Surrogate-model predictions

| Crystal | Space group | System | Theory | Remark | Result |
|---|---|---|---|---|---|
| θ-Al2O3 | - | P substituting for O next to a V_O vacancy | ML-predicted HSE06 | shallow levels aren't counted | +1/-1 thermodynamic level below the CBM 2.38 eV |
| 2H-WSe2 | P63/mmc | Cr at an interstitial site in the first coordination shell of the V_W defect | estimated HSE06 | shallow levels aren't counted | E_C − ε(-1/-2) 0.1 eV |
| beta-Si3N4 | - | O in place of one N atom next to Ta substituting for Si | ML-predicted HSE06 | shallow levels aren't counted | CBM-referenced depth of ε(-2/-4) 0.15 eV |
| silicon | - | Sn on Si's site next to interstitial Fe | ML-predicted HSE06 | shallow levels aren't counted | CBM-referenced depth of ε(+1/0) 0.35 eV |
| rutile GeO2 | - | single Fe interstitial and a single Ni interstitial on neighbouring sites | ML-HSE06 | shallow levels aren't counted | +3/+2 thermodynamic level below the CBM 2.27 eV |
| monoclinic HfO2 | - | B_Hf-C_i pair | ML-predicted HSE06 | shallow levels aren't counted | energy of the +1/0 transition below the conduction band bottom 2.11 eV |
| 2H-MoS2 | - | substitutional manganese on the molybdenum sublattice paired with a V_S vacancy | estimated HSE06 | shallow levels aren't counted | E_C − ε(+1/0) 1.38 eV |
| C | Fd-3m | single N atom replacing C with Si on the C sublattice as its nearest neighbour | ML-predicted HSE06 | shallow levels aren't counted | transition level below conduction band (0/-1) 1 eV |
| 4H-SiC | - | C on Si's site next to Lu on C's site | ML-HSE06 | shallow levels aren't counted | distance of the +1/0 level below the conduction band 1.61 eV |
| bixbyite Sc2O3 | - | one Mn atom in place of a host Sc atom next to In substituting for Sc | estimated HSE06 | shallow levels aren't counted | distance of the +2/+1 level below the conduction band 4.94 eV |
| wurtzite AlN | - | Mn-on-Al substitution immediately neighbouring the N interstitial | ML-predicted HSE06 | shallow levels aren't counted | ε(+1/0) measured down from the conduction band edge 3.97 eV |
| orthorhombic Si2N2O | - | nearest-neighbor pair of a vacancy on the O site and a V_N vacancy | estimated HSE06 | shallow levels aren't counted | distance of the -1/-2 level below the conduction band 0.81 eV |
| zinc-blende SiGe | - | S on Si's site next to interstitial O, an ordered alloy | surrogate HSE06 | shallow levels aren't counted | ε(+1/0) measured down from the conduction band edge 0.51 eV |
| quartz (SiO2) | P3221 | Ba_Si-N_O pair | ML-predicted HSE06 | shallow levels aren't counted | CBM-referenced depth of ε(0/-1) 4.71 eV |
| MgO | Fm-3m | La on Mg's site next to a vacancy of O | ML-HSE06 | shallow levels aren't counted | +1/0 thermodynamic level below the CBM 0.36 eV |
| wurtzite BeO | - | single Fe interstitial in the first coordination shell of a single P atom replacing Be | estimated HSE06 | shallow levels aren't counted | +3/+2 transition level relative to the CBM (downward) 6.91 eV |
| baddeleyite (ZrO2) | - | one Sn atom in place of a host Zr atom as a nearest neighbour of an interstitial Cr atom | estimated HSE06 | shallow levels aren't counted | distance of the 0/-1 level below the conduction band 1.18 eV |
| ZB indium(III) phosphide | - | complex formed by vanadium in an interstitial position and indium-site zinc | estimated HSE06 | shallow levels aren't counted | E_c − ε(+/0) 0.3 eV |
| anatase TiO2 | - | Br_O-Mo_Ti complex | estimated HSE06 | shallow levels aren't counted | charge transition level (+2/+1) below the conduction band minimum 0.51 eV |
| 3C-GaP | - | Se_P-Ti_Ga complex | ML-predicted HSE06 | shallow levels aren't counted | transition level below conduction band (+2/+1) 1.85 eV |